rhombohedral Au₃Cu₂RbAs₂ [R-3m, #166]
functional: ML-r2SCAN+rVV10
energy separation between the two lowest conduction bands: 0.7 eV

Ba3Ca3Mo2N8 [P212121], at 300 K
functional: ML-r2SCAN
Γ_4ph as a percentage of Γ_total for heat-carrying phonons: 9

tetragonal Pt₂MnTa [P4/mmm, #123]
functional: ML-r2SCAN
transport spin polarisation: -57 %

monoclinic C₁₄H₂₀Rb₂P₂Na₂O₇S₂ [C2, #5]
functional: ML-r2SCAN+rVV10
Pugh's ratio B/G: 2.1

trigonal CaBaN [P3m1, #156]
functional: ML-r2SCAN+rVV10
width of the hyperbolic region: 0.46 eV

Y3Ag3RhAu2 [R32]
functional: ML-r2SCAN
product of electrical resistivity ρ and carrier mean free path λ: 17 ×10⁻¹⁶ Ω m²

cubic Ti₂NiTe₄ [Fd-3m, #227]
functional: ML-r2SCAN
transport spin polarisation: 10 %

monoclinic VCu₄H₆F [Cm, #8]
functional: ML-r2SCAN+U
atomic volume: 9.0 Å3/atom

tetragonal Al₇ZnBa₂ [P-4m2, #115]
functional: ML-r2SCAN
atomic volume: 23 Å3/atom

orthorhombic Al₄Ni₇Nb [Pmm2, #25]
functional: ML-r2SCAN
P(EF): 2 %

monoclinic ZnGe₂F₆ [P2₁/c, #14], at 300 kelvin
functional: ML-r2SCAN
median vg of heat-carrying phonons: 1.5 km/s

tetragonal MnMoCuPt [P4mm, #99]
functional: ML-r2SCAN
quasi-static Q_LSPR (−ε1/ε2) at 633 nm: 0.1

monoclinic Au₂SeS [Cm, #8]
functional: ML-r2SCAN+rVV10
F_vib(298 K): -37 meV atom⁻¹

monoclinic BiSmB₂O₆ [C2, #5]
functional: ML-r2SCAN
normal-incidence reflectance below the band gap: 0.10

orthorhombic Sr₂La₅MnSi₄Ir [Cmc2₁, #36]
functional: ML-r2SCAN
absorptive part of the interband relative permittivity at 5 eV: 7.1

tetragonal MgSr₃Rb₄Br₁₂ [P-42₁m, #113]
functional: ML-r2SCAN+rVV10 shifted to the HSE06 gap
589 nm refractive index: 1.7